Approximate values from a learned model for materials that may not exist (not simulated directly):

Q: What does an ML model of a dielectric-dependent hybrid + SOC give for the junction between NaSbO3 and LaInO3, (001) orientation, at the in-plane lattice constant of SrTiO3 (remark: this method failed a lab check)?
A: The conduction band step from the first layer to the second layer is 2.72 eV.

Task: estimate the ML-r2SCAN result for HgTa4Te2 (No. 44).
Answer: free-carrier plasma frequency 2.23 eV

Task: estimate the ML-r²SCAN+rVV10 result for Bi2V2ZrNa3Se9 (No. 12) (remark: without LO-TO splitting).
Answer: highest-frequency Γ mode without LO–TO splitting 252 cm-1

Task: estimate the ML-r²SCAN+rVV10 result for cubic ZnS(100) deposited on cubic LiF(100), coincidence cell 2 (remark: this method failed a lab check).
Answer: work of separation 0.38 J/m^2

Task: estimate the ML-r²SCAN with HSE06's shift result for amorphous Si17Ta10Se73 (remark: a learned potential made the glass; this method failed a lab check).
Answer: estimated optical band gap (Tauc) 1.72 eV

Task: estimate the ML-r²SCAN with HSE06 band edges result for a selenium interstitial (Se_{i}) in double perovskite PtMgLa2O6 (in the growth limit that most favours this defect) (remark: further charges may be stable).
Answer: defect formation energy with E_F halfway between the VBM and CBM 6.40 eV

Task: estimate the ML-r2SCAN result for Hf3Mo2N (C2/c).
Answer: heat of formation -0.71 eV per atom

Q: What does ML-r²SCAN+rVV10 give for WNaS4 (No. 1)?
A: The heat of formation is -0.76 eV per atom.

Task: estimate the ML-r²SCAN+rVV10 result for ζ-Fe2N-type Mo2C(101) with a La(111) overlayer (remark: this method failed a lab check).
Answer: work of separation 3.30 J/m^2

Task: estimate the ML-HSEsol result for Zn9Y2Se6S6 (No. 121).
Answer: estimated bandgap 2.71 eV

Q: What does ML-r²SCAN+rVV10 with HSE06 band edges give for fluorite-type SrF2(110) with an Ag(001) overlayer?
A: The electron Schottky barrier is 4.03 eV.

Task: estimate the ML-r²SCAN, from the Fermi surface result for Sm63Cs (No. 118).
Answer: average plasma frequency 1.53 eV

Task: estimate the ML-HSE06 result for C4H12Cl3CuN2 (No. 15).
Answer: estimated bandgap 4.35 eV

Task: estimate the ML-r²SCAN+rVV10 with HSE06 band edges result for an orthorhombic In4Te3(010)/cubic AlSb(100) stack.
Answer: valence band step from the substrate to the film 0.36 eV

Task: estimate the ML-r²SCAN+rVV10 result for amorphous Cu54Ta24Si13Y9 oxide (remark: a learned potential made the glass).
Answer: elastic modulus 84 GPa

Q: What does an ML model of a learned potential give for 69SiO2·14.9Al2O3·16.1TiO2 glass?
A: The ρ is 2.41 g cm⁻³.

Q: What does ML-r²SCAN+rVV10 with HSE06 band edges give for a cubic ZrRu(110)/tetragonal Sr2TiO4(001) Schottky contact (remark: this method failed a lab check)?
A: The electron Schottky barrier is -0.06 eV.

Q: What does ML-r2SCAN give for the (011) surface of Cu15MgSb3S18 (No. 44)?
A: The specific surface energy is 0.35 J/m^2.

Q: What does an ML model of the study of adsorption in HSE06+D4 (starting from r²SCAN's structures) give for the (10-12) surface of nickel(II) niobate (No. 162)?
A: The E_ads of H2O (HSE06+D4) is -0.98 eV.

Task: estimate the ML-r2SCAN result for CaInAg4B8Pd23 (No. 146).
Answer: free-carrier plasma frequency 3.07 eV

Q: What does ML-HSE06 + SOC give for the junction between In0.125Al0.6875Ga0.1875N and AlP, (0001) orientation, at the in-plane lattice constant of AlN (remark: this method failed a lab check)?
A: The valence band step from the second layer to the first layer is -0.39 eV.

Task: estimate the ML-HSE06 result for BaSrSi4Pb2O12 (No. 14).
Answer: ion-clamped dielectric constant 3.08

Task: estimate the ML-r2SCAN result for the (11-20) surface of BaSi7N12 (R-3) (from the bulk band edges).
Answer: ionization potential 5.83 eV

Q: What does ML-r2SCAN give for a-Si0.51Al0.38Sc0.11O1.755 (remark: a learned potential made the glass)?
A: The estimated band gap (tail states included) is 4.33 eV.